According to ML-r²SCAN+rVV10, InTe(111) grown on MoSi₂(101) (remark: this method failed a lab check) has a work of separation of 1.44 J m-2.
At the ML-r2SCAN meta-GGA level, LaTiSiBiF14 in P21/c shows an effective mass of a hole (m*_h) of 8.1 m0.
According to ML-r²SCAN+rVV10 with HSE06 band edges, the CoSi₂(110)–WS₂ monolayer interface (remark: this method failed a lab check) has an n-type barrier height of 0.79 eV.
According to ML-r2SCAN meta-GGA, crystalline TaZr on an amorphous HfO₂ substrate (remark: a learned potential made the glass) has a work per unit area to separate the interface without relaxation of 3.59 J m-2.
At the ML-r2SCAN meta-GGA level, FrCr₅Cd₂In₄S₁₆ in P1̄ shows a static relative permittivity of 12.9.
At the ML-HSE06 hybrid DFT level, BaLa₂S₄ in I4₁/amd (remark: without LO-TO splitting) shows a highest Γ-point phonon frequency of 303 cm^-1.
According to ML-DFT (PBEsol), Hf4ScC4O in Amm2 has an estimated electronic band gap of 0.00 eV.
According to ML-r2SCAN meta-GGA, TbMg28Al9In21Ni in Imma (remark: 4f levels left out) has an estimated electronic band gap of 0.00 eV.